Surrogate-model predictions for materials that may not exist (not simulated directly):

RbV₃S₆ [P6₃/mcm, hexagonal] / ML-r2SCAN / shear modulus 17.1 GPa
AlFe₃Ga₄ [Pmmm, orthorhombic] / ML-r2SCAN / shear modulus 61 GPa
Tl2MnCrF6 [I4/mmm] / ML-r²SCAN+U / shear modulus 21.7 GPa
ordered Ga₀.₂In₀.₈N [R3m, rhombohedral] / ML-r²SCAN+rVV10 / shear modulus 59 GPa
Ti9C3N5 [P-1] / ML-r2SCAN / shear modulus 181 GPa
ordered LaBiTe₁.₅Se₁.₅ [P2₁, monoclinic] / ML-r²SCAN+rVV10 / shear modulus 23.5 GPa
ordered CeHf₀.₈Zr₁.₂N₄ [P6₃mc, hexagonal] / ML-r2SCAN / shear modulus 94 GPa
Y₃NbO [R3̄m, rhombohedral] / ML-r2SCAN / shear modulus 37.5 GPa